Estimated by a model fitted to DFT

Q: What does estimated r2SCAN+rVV10 give for Y-ended YB2(0001) covered by La(001) (remark: this method has passed no lab check, and failed one on pairs that react)?
A: The interfacial cleavage energy is 1.6 J m⁻².

Q: What does estimated r2SCAN+rVV10 give for RhSi(110) covered by Ir(111) (remark: this method has passed no lab check, and failed one on pairs that react)?
A: The interfacial cleavage energy is 3.89 J m⁻².

Q: What does estimated r2SCAN+rVV10 give for P63/mmc Ti2GaC(0001) deposited on Fm-3m SrF2(111) (remark: this method failed a lab check: work of separation)?
A: The work of separation (WoS) is 0.94 J m⁻².

Q: What does estimated r2SCAN+rVV10 give for P4mm BaTiO3(210) deposited on R-3m KTbS2(10-14)?
A: The work of separation (WoS) is 1.28 J m⁻².

Task: estimate the estimated r2SCAN+rVV10 result for YVO4(110) covered by Tl(0001) (remark: this method failed a lab check: a work of adhesion's change between two substrates).
Answer: interfacial cleavage energy 0.47 J m⁻²

Task: estimate the estimated r2SCAN+rVV10 result for P213 PdGa(110) deposited on Fm-3m Rh(110).
Answer: work of separation (WoS) 4.79 J m⁻²

Task: estimate the estimated r2SCAN+rVV10 result for LaPO4(001) covered by Cu(111) (remark: this method failed a lab check: a work of adhesion's change between two substrates).
Answer: interfacial cleavage energy 0.71 J m⁻²

Q: What does estimated r2SCAN+rVV10 give for I4/mcm Ta2Si(101) deposited on P63/mmc Ti2GaN(0001)?
A: The work of separation (WoS) is 4.39 J m⁻².